Approximate values from a learned model for possibly hypothetical materials (not first-principles results).

monoclinic Ca4RhAg (space group C2/c); ML-r²SCAN; transverse sound speed 1.86 km/s
rhombohedral Bi5Ir3F12 (space group R-3c); ML-r2SCAN+rVV10; transverse sound speed 1.28 km/s